# Predictions of a model fitted to DFT for known or invented materials

[ML-r2SCAN+rVV10 with HSE06 band edges] Pt3Sn(111) contact to ML Bi2Te3 (remark: this method failed a lab check): electron barrier = -0.49 eV
[ML-r2SCAN+rVV10 with HSE06 band edges] In(101) contact to ML α-In2Se3 (octahedral In down) (remark: this method failed a lab check): electron barrier = -0.55 eV
[ML-r2SCAN+rVV10 with HSE06 band edges] monolayer WS2 on Bi(01-12) (remark: this method failed a lab check): electron barrier = 0.52 eV
[ML-r2SCAN+rVV10 with HSE06 band edges] Zr(0001) contact to ML PdS2 (remark: this method failed a lab check): electron barrier = 1.37 eV
[ML-r2SCAN+rVV10 with HSE06 band edges] Cr(110) contact to ML PdSe2 (remark: this method failed a lab check): electron barrier = 1.14 eV
[ML-r2SCAN+rVV10 with HSE06 band edges] Ag(100) contact to ML h-BN (remark: this method failed a lab check): electron barrier = 2.47 eV
[ML-r2SCAN+rVV10 with HSE06 band edges] RhTe2 contact to ML WS2 (remark: this method failed a lab check): electron barrier = 1.12 eV
[ML-r2SCAN+rVV10 with HSE06 band edges] In(101) contact to ML WSi2N4 (remark: this method failed a lab check): electron barrier = 0.76 eV
[ML-r2SCAN+rVV10 with HSE06 band edges] Al(110) contact to ML Bi2Se3 (remark: this method failed a lab check): electron barrier = -0.85 eV
[ML-r2SCAN+rVV10 with HSE06 band edges] Ru(10-11) contact to ML MoSSe (S side down) (remark: this method failed a lab check): electron barrier = 0.74 eV
[ML-r2SCAN+rVV10 with HSE06 band edges] Pt3Sn(111) contact to ML arsenene (remark: this method failed a lab check): electron barrier = 0.74 eV
[ML-r2SCAN+rVV10 with HSE06 band edges] PdBi2 contact to ML arsenene (remark: this method failed a lab check): electron barrier = 0.50 eV